Predictions of a model fitted to DFT:

Within ML-HSE06, SbBO3 [C2/c, #15] is found to have an estimated energy band gap of 4.52 eV.
Within ML-HSE06, GdY17FeIn5O36 [Cm, #8] is found to have an estimated energy band gap of 4.32 eV.
AgSnF3 [Pnma, #62] was studied in ML-DD-r²SCANH with spin-orbit coupling, where its estimated energy band gap equals 4.83 eV.
Within ML-HSE06, Cs2Te2 [Pbam, #55] is found to have an estimated energy band gap of 1.70 eV.
Ca2Y6Zn11Bi3 [P3, #143] was studied in ML-HSE06, where its estimated energy band gap equals 0.00 eV.
Within ML-HSE06, Co9AsP4 [P-6m2, #187] is found to have an estimated energy band gap of 0.00 eV.
Within ML-HSE06, Na2CaCoCl6 [Cmc21] is found to have an estimated energy band gap of 4.63 eV.
Pt2CuSn2 [P-3m1, #164] was studied in ML-HSE06, where its estimated energy band gap equals 0.00 eV.
Within ML-DD-r²SCANH with spin-orbit coupling, SbPSeO2 [P21/c] is found to have an estimated energy band gap of 3.16 eV.
Within ML-HSE06, Ta3Mo4PbSe8S8 [P-6m2, #187] is found to have an estimated energy band gap of 0.00 eV.
Sb4S5 [P2_1/m, #11] was studied in ML-GW (G0W0@r²SCAN), where its estimated energy band gap equals 1.62 eV.
Within ML-HSE06, ScTi2TaC4 [P2/m, #10] is found to have an estimated energy band gap of 0.00 eV.